Rh(111)/In₂O₃(112̄0) (corundum type)
functional: ML-r²SCAN+rVV10 with HSE06 band edges
electron barrier: -0.2 eV